Learned estimates of DFT results:

| Crystal | Space group | System | Theory | Remark | Result |
|---|---|---|---|---|---|
| tetragonal TaAl7 | No. 129 | - | ML-DFT-r2SCAN | - | predicted energy band gap 0.00 eV |
| MgS | R3m | N on S's site | ML-DFT-HSE06 | further charges may be stable | (0/1−) acceptor level above the valence band 1.31 eV |
| monoclinic Rb2LaAlRu2 | No. 12 | - | ML-DFT-r2SCAN | - | formation energy from the elements -0.01 eV atom⁻¹ |
| CaP5 | P21/m | (100) surface | ML-DFT-r2SCAN | - | surface energy σ 0.57 J/m2 |
| tetragonal Zr5Ti2Ga2 | No. 139 | - | ML-DFT-r2SCAN | - | B0 103 GPa |
| hexagonal WMoN4H4 | No. 187 | - | ML-r²SCAN+rVV10 | - | effective hole mass 0.87 m_0 |
| trigonal Hf4TaNbGa2O16 | No. 143 | - | ML-r²SCAN0 | - | formation energy from the elements -3.25 eV atom⁻¹ |
| PbHf0.75Ge0.25O3/Ca0.5Pb0.5SnO3 heterostructure, pseudomorphic on Ba0.5Sr0.5TiO3(001) | - | - | an ML model of a dielectric-dependent hybrid+SOC | this method failed a lab check | valence band offset of PbHf0.75Ge0.25O3 with respect to Ca0.5Pb0.5SnO3 -0.02 eV |
| hexagonal LaIr5 | No. 191 | iridium diffusion via vacancies, path: the easiest | ML-r²SCAN on a learned potential's paths | - | barrier height for migration 1.95 eV |
| triclinic YScZnGe2 | No. 1 | - | ML-DFT-r2SCAN | - | elastic shear modulus 57 GPa |
| Sr2GdO3F | Cmmm | (041) surface | ML-DFT-r2SCAN | - | IP 4.11 eV |
| rhombohedral SrCa4CuWS3O6 | No. 146 | - | ML-r²SCAN+U | - | formation energy from the elements -2.50 eV atom⁻¹ |
| glassy Ge41Te25S34 (at.%) | - | - | ML-r²SCAN+rVV10 | a learned potential made the glass | E_form -0.10 eV atom⁻¹ |
| rhombohedral Cs4ZnAs2 | No. 166 | native arsenic interstitial | ML-DD-RSH-CAM | further charges may be stable | (0/1−) acceptor level above the valence band 1.46 eV |
| cubic CrW3 | No. 221 | - | ML-DFT-PBEsol | - | resistivity ρ at 300 K 8.1 μΩ cm |
| ML germanium monosulfide/iridium oxide (110) | - | - | ML-r²SCAN+rVV10 | - | energy per unit area to separate the interface into unrelaxed slabs 2.77 J/m2 |
| tetragonal Cr3CoN4 | No. 123 | - | ML-DFT-HSE06 | - | predicted energy band gap 0.00 eV |
| cubic Cu3TaSe4 | No. 215 | - | ML-HSEsol | - | clamped-ion dielectric permittivity ε(∞) 6.02 |
| Fm-3m HfO2(111) on P63/mmc YSF(0001) | - | - | ML-r²SCAN+rVV10 with HSE06 band edges | - | valence band offset of HfO2 with respect to YSF -0.99 eV |
| BaVO3Cl | Pnma | (100) surface, from the bulk band edges | ML-DFT-HSE06 | - | IP 7.04 eV |
| tetragonal ZrTi2Ge | No. 86 | (201) facet | ML-r²SCAN+rVV10 | - | surface energy σ 2.15 J/m2 |
| rhombohedral YbPuTi6VO16 | No. 166 | - | ML-r²SCAN+U | - | B0 177 GPa |
| orthorhombic Rb2CaI5 | No. 42 | - | ML-r²SCAN+U+rVV10 | - | electron band mass 2.20 m_0 |
| orthorhombic FeCo6Sn5 | No. 65 | Sn_Fe + Fe_Sn antisite pair, charge: 0 | ML-DFT-r2SCAN | - | energy cost of swapping two nearby atoms 0.47 eV |
| glassy Si0.49Sc0.27Ta0.24O1.12N0.58 | - | - | ML-DFT-r2SCAN | a learned potential made the glass | E_form -2.41 eV atom⁻¹ |
| Im-3m Nb(110) on Pbcn CaB2O4(101) | - | - | ML-r²SCAN+rVV10 with HSE06 band edges | this method failed a lab check | Schottky barrier height for electrons 2.27 eV |
| cubic Sb2TiSn | No. 225 | (111) facet | ML-DFT-r2SCAN | - | work function Φ 4.42 eV |
| Nb3B2(100) (P4/mbm)/SrAg5(0001) (P6/mmm) interface | - | - | ML-r²SCAN+rVV10 | this method failed a lab check | ideal work of separation 2.67 J/m2 |
| Fe5Si3 contact on 4H-SiC(0001) | - | - | ML-DFT-r2SCAN | - | interfacial energy γ 2.55 J/m2 |
| NbIr3(110) (Pm-3m)/rubidium hexachloroplatinate (111) (Fm-3m) interface | - | - | ML-r²SCAN+rVV10 with HSE06 band edges | this method failed a lab check | Schottky barrier height for electrons 0.48 eV |
| cubic KTlCu2F6 | No. 225 | - | ML-DFT-r2SCAN | - | plasma frequency ωp 1.89 eV |
| monoclinic Sr2LaNbO6 | No. 7 | vacant lanthanum site, in the growth that favours it most | ML-r²SCAN with HSE06 band edges | further charges may be stable | defect formation energy with EF halfway between the VBM and CBM 0.82 eV |